Estimates for ideal, clean interfaces

hexagonal Tm(10-10) on tetragonal Mo₂B(001) was studied in ML-estimated r2SCAN+rVV10, where its ideal work of separation (W_sep) equals 3.72 J/m².
tetragonal Mo₂N(001) on orthorhombic CuSe₂(101) was studied in ML-estimated r2SCAN+rVV10, where its ideal work of separation (W_sep) equals 2.54 J/m².
P6/mmm YCu5(11-21) on R3m KBrO3(11-20) was studied in ML-estimated r2SCAN+rVV10 (remark: this method failed a lab check: work of separation), where its ideal work of separation (W_sep) equals 3.88 J/m².
cubic LaZn(110) on NaCl-type InTe(111) was studied in ML-estimated r2SCAN+rVV10, where its ideal work of separation (W_sep) equals 1.88 J/m².